Machine-learning estimates, not calculations

Formula; Functional; Remark; Work of separation [J/m²]
KSmS2(10-14) [R-3m] on top of copper(I) iodide (100) [F-43m]; ML-estimated r²SCAN+rVV10; -; 0.6
Pt5Se4(001) [P2_1/c] on top of ZrGeTe4(010) [Cmc2_1]; ML-estimated r²SCAN+rVV10; this method failed a lab check: work of separation; 0.41
scandium antimonide (100) [Fm-3m] on top of beryllium aluminate (010) [Pnma]; ML-estimated r²SCAN+rVV10; this method failed a lab check: work of separation; 0.93
scandium dodecaboride (110) [Fm-3m] on top of lanthanum aluminate (10-14) [R-3c]; ML-estimated r²SCAN+rVV10; this method failed a lab check: work of separation; 2.47
rhodium(110) [Fm-3m] on top of gallium(II) sulfide (0001) [P6_3/mmc]; ML-estimated r²SCAN+rVV10; this method failed a lab check: work of separation; 1.26
ScPtSb(100) [F-43m] on top of Ca4P2O(001) [I4/mmm]; ML-estimated r²SCAN+rVV10; -; 1.58
Zr5Ge3(10-10) [P6_3/mcm] on top of SrPd2(110) [Fd-3m]; ML-estimated r²SCAN+rVV10; -; 3.47
technetium(10-11) [P6_3/mmc] on top of zinc sulfide (100) [F-43m]; ML-estimated r²SCAN+rVV10; this method failed a lab check: work of separation; 2.69
I4/mmm Rb2HgO2(001) on P4/nmm CaHI(001); ML-estimated r²SCAN+rVV10; -; 0.19
magnesium silicon nitride (010) [Pna2_1] on top of magnesium dititanate (110) [Cmcm]; ML-estimated r²SCAN+rVV10; -; 2.15
titanium aluminide (110) [P4/mmm] on top of ruthenium diarsenide (010) [Pnnm]; ML-estimated r²SCAN+rVV10; this method failed a lab check: work of separation; 2.57
rhodium(001) on top of lithium fluoride (001); ML-estimated r²SCAN+rVV10; this method failed a lab check: a work of adhesion's change between two substrates; 0.48
lanthanum oxide (0001) [P-3m1] on top of BaO2H2(001) [P2_1/c]; ML-estimated r²SCAN+rVV10; -; 0.93
F-43m TiNiSn(110) on F-43m LiZnP(110); ML-estimated r²SCAN+rVV10; -; 2.47
P6/mmm BaAg5(0001) on P6/mmm ThNi2(0001); ML-estimated r²SCAN+rVV10; -; 2.59
P42/mnm RuO2(110) on R-3m Ca2AsI(10-14); ML-estimated r²SCAN+rVV10; this method failed a lab check: work of separation; 1.93